# Machine-learning estimates

SmBaPO (space group R$\bar{3}$m) by ML-DD-r2SCANH (remark: 4f levels left out) -> predicted VBM–CBM gap 1.65 eV
Fe3As (space group Pm-3m) by ML-r2SCAN meta-GGA -> bulk modulus B$_0$ 158 GPa
Ru$_3$O$_5$(OH) (space group Pmn2$_1$) by ML-r2SCAN meta-GGA (remark: without LO-TO splitting) -> highest phonon wavenumber at q = 0 (without LO–TO splitting) 2087 cm⁻¹
Ag (space group Fm$\bar{3}$m), Zn at infinite dilution by ML-r2SCAN meta-GGA -> heat of solution with respect to the pure elemental solute -0.06 eV
NiTiSeO6 (space group P42nm) by ML-r2SCAN+U and HSE06 -> ε$_{inf}$ 5.07
interface between Er$_5$Si$_3$ and GaAs(100) by ML-r2SCAN meta-GGA -> interfacial energy -0.97 J/m2
amorphous As64Mg36 oxide by an ML model of a learned potential -> volumetric mass density 3.51 g/cc
InAlP (In content 75%)/InPSb (Sb content 50%) heterojunction on Zn$_{0.375}$Cd$_{0.625}$Se(001) by ML-HSE06 + spin-orbit coupling (remark: this method failed a lab check) -> band offset CBM(InP$_{0.5}$Sb$_{0.5}$) − CBM(In$_{0.75}$Al$_{0.25}$P) -0.27 eV
Cs2AcF5 (space group Fdd2) by ML-r2SCAN meta-GGA -> predicted VBM–CBM gap 6.50 eV
TlSnS$_3$ (space group P$\bar{1}$) by ML-r2SCAN+rVV10 -> enthalpy of formation -0.44 eV per atom
Rb$_8$Mn$_2$Pt (space group C2/m) by ML-r2SCAN+rVV10 -> bulk modulus B$_0$ 8.1 GPa
Sn in W at 850 K by ML-r2SCAN meta-GGA -> intergranular segregation free energy -1.52 eV
bilayer PdCl2 by ML-r2SCAN+rVV10 (remark: this method failed a lab check) -> work of adhesion 0.258 J/m2
Pd$_2$As(11$\bar{2}$0) surface (space group P$\bar{6}$2m) by ML-r2SCAN meta-GGA -> ΔE_S* (r2SCAN) -0.75 eV
Y$_4$Fe$_4$Al (space group C2/m) by ML-PBEsol + spin-orbit coupling -> electrical resistivity at 300 K 149 micro-ohm cm
Zr (space group P6/mmm), Cu at infinite dilution by ML-r2SCAN meta-GGA -> heat of solution with respect to the pure elemental solute 0.56 eV
Sc4RuGa (space group P4/mmm) by ML-r2SCAN meta-GGA -> ω$_p$ 2.78 eV
C$_{18}$H$_{20}$N$_2$S$_2$ (space group P$\bar{1}$) by ML-r2SCAN and r2SCAN+rVV10 -> static relative permittivity 3.98
W2MoN5 (space group P3), neutral N vacancy, N-rich by ML-r2SCAN meta-GGA -> formation enthalpy 1.66 eV
CsCoCrF$_6$ (space group C2/m) by ML-r2SCAN+U -> effective hole mass 21.9 m0
Sr$_2$InAlSe$_5$ (space group Cmc2$_1$), $\mathrm{Li_{Sr}}$ defect by ML-r2SCAN+rVV10 with HSE06 band edges (remark: further charges may be stable) -> acceptor ionization energy (−/0) 0.50 eV
Ca$_2$La$_3$Sn$_3$Te$_3$AuSe$_8$ (space group P6$_3$), T/K = 300 by ML-r2SCAN+rVV10 -> monoisotopic lattice thermal conductivity 0.45 W/mK
BiOI (space group P4/nmm) by ML-r2SCAN+rVV10 -> electron effective mass m* 0.32 m0
NaSbO$_3$/K$_{0.5}$Na$_{0.5}$NbO$_3$ heterojunction on SrHf$_{0.5}$Ti$_{0.5}$O$_3$(001) by an ML model of a dielectric-dependent hybrid + spin-orbit coupling (remark: this method failed a lab check) -> band offset VBM(NaSbO$_3$) − VBM(K$_{0.5}$Na$_{0.5}$NbO$_3$) -0.63 eV
GdNb3O6 (space group P6322) by ML-HSE06 hybrid DFT -> predicted VBM–CBM gap 2.06 eV
SrYCuS3 (space group Cmcm), (010) surface, from the bulk band edges by ML-HSE06 hybrid DFT -> E$_{vac}$ − E$_{VBM}$ 3.43 eV
Cs$_2$PbTa$_2$O$_7$ (space group Imm2) by ML-r2SCAN meta-GGA -> high-frequency dielectric constant ε$_∞$ (r2SCAN) 4.29
Ta3IrB2 (space group Fmm2) by ML-r2SCAN meta-GGA -> predicted VBM–CBM gap 0.00 eV
Sb$_3$Os/amorphous SiO$_2$ stack by ML-r2SCAN meta-GGA (remark: a learned potential made the glass) -> work per unit area to separate the interface without relaxation 0.04 J/m2
KCuGeS$_3$ (space group P222$_1$) by ML-r2SCAN and r2SCAN+rVV10 -> static relative permittivity 8.5
KH$_2$PO$_4$ (space group P2/c) by ML-r2SCAN meta-GGA -> average linear thermal expansion coefficient at 300 K 23.9 ppm/°C
SbO(AsO4) (space group P212121), Te on Sb's site by ML-r2SCAN with HSE06 band edges (remark: further charges may be stable) -> (0/+) donor level above the valence band 3.34 eV